Properties predicted by machine learning for materials that may not exist.

ML-r²SCAN gives YCu2 on GaP(001) an interfacial energy of -0.95 J m-2. ML-r²SCAN predicts that the PtSn2/indium phosphide (110) interface has an interfacial energy of 0.74 J m-2. ML-r²SCAN gives the VPd3/aluminum nitride (000-1) interface an interfacial energy of 1.90 J m-2. ML-r²SCAN predicts that ZrAg on ZnO(000-1) has an interfacial energy of -3.29 J m-2. ML-r²SCAN predicts that the rhodium germanide/c-BN(110) interface has an interfacial energy of 3.99 J m-2. ML-r²SCAN gives the ScNiGa2/cadmium telluride (001) interface an interfacial energy of 0.36 J m-2. ML-r²SCAN predicts that the Hf2Ga/boron arsenide (001) interface has an interfacial energy of 0.53 J m-2. ML-r²SCAN gives the LaPt2/AlGaSb2(001) interface an interfacial energy of 0.07 J m-2.